ML-r2SCAN gives Zn2CdP12Au6S2 (No. 160) (remark: without LO-TO splitting) a highest zone-center phonon of 495 cm⁻¹.

ML-PBEsol predicts that LiBePO4 (No. 146) has a shear modulus of 58 GPa.

ML-r2SCAN gives MgTi4O3(0001) (No. 166) an adsorption energy of S by r2SCAN of -3.42 eV.

ML-r2SCAN+rVV10 gives Hg4TeO3 (No. 215) a formation energy of -0.28 eV per atom.

ML-r2SCAN predicts that the crystalline HfZr/a-Al2O3 interface (remark: a learned potential made the glass; this method failed a lab check) has an effective work function of 3.63 eV.

ML-r2SCAN gives CaSeO4 (No. 62) an electron effective mass of 0.61 electron masses.

ML-LDA predicts that a Va_{Pt}⁰ center in MgCoPt2 (No. 139) (Pt-rich conditions) has a formation energy of 2.00 eV.

ML-r2SCAN+rVV10, from the Fermi surface gives Bi5O7 (No. 12) a mean plasma frequency of 2.18 eV.